Neural-network predictions for real and hypothetical materials (not calculations):

Sc6GaPt4S [P-3] by ML-r2SCAN → elastic constant C12 99 GPa
LaRhMg₄P [P4/mmm, #123] by ML-r2SCAN → elastic constant C12 39 GPa
Zn₃InO₄ [I-42m, #121] by ML-r2SCAN → elastic constant C12 123 GPa
Ni₆PdCu₅ [Immm, #71] by ML-r2SCAN → elastic constant C12 166 GPa
LiCa₃YMg₃SeS₇ [Pm, #6] by ML-r2SCAN → elastic constant C12 33 GPa
Ni6MoPd3W2 [Amm2] by ML-r2SCAN → elastic constant C12 193 GPa
Hf2Zr3Al6Ga6Cu6Pd [Amm2] by ML-r2SCAN → elastic constant C12 91 GPa
TiPtNi [P6₃/mmc, #194] by ML-r2SCAN → elastic constant C12 189 GPa